{"formula": "Se-P-Te-As glass (19 at.% P, 13 at.% Te and 11 at.% As, balance Se)", "xc": "ML-DFT-r2SCAN", "remark": "a learned potential made the glass", "static dielectric constant": 13.5}